1. ordered Sr0.5Ca0.5Pd2In (space group P-6m2): ML-r²SCAN K_0 61 GPa
2. ZnVSr (space group Imma): ML-r²SCAN K_0 43.9 GPa
3. In2CsSb2 (space group Immm): ML-r2SCAN+rVV10 K_0 22.8 GPa
4. BiGaNi2Ti2 (space group I-42d): ML-r²SCAN K_0 130 GPa
5. Pu4US10 (space group I4/m): ML-r²SCAN K_0 78 GPa
6. InCoSc4 (space group Immm): ML-r²SCAN K_0 71 GPa
7. delta-AlO3H3: ML-r²SCAN K_0 107 GPa
8. Cr3Rh4Si (space group I4/mmm): ML-PBEsol K_0 251 GPa
9. Cd3Ga2Te6 (space group C2): ML-r²SCAN K_0 31.5 GPa
10. NaBaMn4Cu2As5 (space group I4mm): ML-r²SCAN K_0 49.2 GPa
11. Sr2BrF3 (space group P4/nmm): ML-r²SCAN K_0 49.0 GPa
12. GaZn2Sc (space group Cmc2_1): ML-r²SCAN K_0 90 GPa
13. C10H2F4 (space group P2_1/c): ML-r2SCAN+rVV10 K_0 13.1 GPa
14. CoSiO3 (space group P6_3/mmc): ML-r²SCAN K_0 178 GPa
15. SnSc3 (space group Pmmn): ML-r²SCAN K_0 70 GPa
16. Y3MgInHg2 (space group P4/mmm): ML-r2SCAN+rVV10 K_0 66 GPa